Estimates, from a fitted model

For each compound: ML-estimated Debye temperature [K]; ML-estimated volume per atom [Å³ per atom]; ML-estimated hardness H [HV]; ML-estimated highest Raman-active frequency [cm^-1]
NdCd2IrAu3 188 19.54 355 187
Ta₀.₈₁Fe₀.₁₉B 566 10.64 3045 737
Ni0.88Fe0.12Al2O4 (Fd-3m) 713 9.43 1588 788
Sr₃B₂Pt₇ (No. 166) 238 17.45 560 592
YSb₅Ir 250 25.3 412 204
PtSi₂ (No. 14) 379 15.47 1036 427
NiO4 (Ccce) 375 11.51 533 992
K3SmSb2 171 38.1 120 171
HfMnNb 294 17.14 715 291
PrTePd 194 24.6 307 172
Cr1.8Fe0.2GeB 559 10.95 971 600
Tm₄Sb₃ 217 26.5 334 189
PbRu2O4 286 12.43 662 656
Mo₅Ge₂Ga 470 14.93 966 329
Ir₀.₄₆₄Pd₀.₁₁₆Rh₀.₃₆Se₂ 233 19.18 389 267
Sr2Co2CuP2O2 (I4/mmm) 327 15.31 666 520
Rb0.97Cs0.03Cl 166 36.1 11.2 125
BiCd₀.₀₂Mn₀.₉₈ 162 24.4 119 167
CaAlGe 286 22.8 395 362
Zn0.87Ni0.13S 331 19.23 258 359
TiSiSn₂ 321 20.0 403 345
ZrEr₂Sb₁₃Co₄ 294 22.2 496 250
SrSbAu₂ 154 24.0 167 134
Be₀.₃Al₀.₇ 612 14.40 368 416